Estimates from a network trained on simulations (not calculations).

ML-r²SCAN run on AsLa3N [C2/m], (110) face finished: H adsorption energy (r2SCAN) = -1.03 eV
ML-r²SCAN+rVV10 run on rock-salt LaBi (100)/tetragonal SnF4 (001) (remark: this method failed a lab check) finished: work of separation = 1.09 J/m^2
ML-r²SCAN with HSE06 band edges run on C2S [P2_1/c], Al_{Si} defect, Δμ at the growth limit of lowest defect ΔH_f (remark: further charges may be stable) finished: defect formation energy at mid-gap = -0.53 eV
ML-r²SCAN+rVV10 run on a-(Nb2O5)0.84(Al2O3)0.08(Sc2O3)0.08 (remark: a learned potential made the glass) finished: material density = 4.16 g cm⁻³
ML-r²SCAN+rVV10 with HSE06 band edges run on WMoSe4 [P-6m2], Ni on W's site, in the growth that favours it most (remark: further charges may be stable) finished: defect formation energy at mid-gap = 2.37 eV
ML-r²SCAN run on CaNb3O6 [P6_322], (0001) face finished: work function Φ = 1.81 eV
ML-r²SCAN+rVV10 run on R-3m KTbS2(10-14) on Fm-3m SrCl2(111) (remark: this method failed a lab check) finished: work of separation = 0.48 J/m^2
ML-r²SCAN+rVV10 run on MoSSe monolayer (Se side down)/Fe (110) finished: unrelaxed W_sep = 1.38 J/m^2
ML-r²SCAN+U+rVV10 run on Cu3O14P4Zn [P1] finished: bulk modulus K = 94 GPa
ML-r²SCAN run on Al2Se7Sn2 [C2] finished: shear modulus = 14.7 GPa
an ML model of a learned potential run on amorphous Si85Sr9Ta6 oxide finished: mass density ρ_m = 2.72 g cm⁻³
ML-r²SCAN run on SiO2/HfO2 (amorphous, oxide dipole layer with Pr/Ge = 75/25) (remark: a learned potential made the glass; this method failed a lab check; the HfO2 is largely crystalline) finished: threshold voltage shift ΔV_th = -0.486 V